formula & space group & system & method & remark & result \\
\hline
boron silicon strontium oxynitride glass (Si/(B+Si+Sr) = 0.31, Sr/(B+Si+Sr) = 0.18, N/(N+O) = 0.5) & - & - & ML-r2SCAN+rVV10 & a learned potential made the glass & formation energy -1.92 eV atom⁻¹ \\
Ti3C2O & C2/m & - & ML-r2SCAN & - & bulk resistivity at room temperature 23.1 μΩ cm \\
PbWO₄(001)/Rh(111) interface & - & - & ML-r2SCAN+rVV10 & this method failed a lab check & ideal work of separation (W_sep) 0.98 J/m^2 \\
Co₈BaP₄ & I4₁md, #109 & (100) surface & ML-r2SCAN & - & E_vac − EF 3.60 eV \\
Ni₆Np₃SbTe₂O₃ & Cm, #8 & - & an ML model of the bands' velocities (r2SCAN, with PBEsol's spin-orbit correction) & - & Drude plasma frequency calculated with r2SCAN 1.42 eV \\
Ta₂MgN₄ & Cmcm, #63 & - & ML-r2SCAN and HSE06 & - & high-frequency dielectric constant 9.1 \\
AuIrV₂Ti & F-43m, #216 & - & ML-r2SCAN & - & G 85 GPa \\
fcc scandium & - & cobalt dissolved at low concentration & ML-r2SCAN & - & enthalpy of solution from the pure element 0.40 eV \\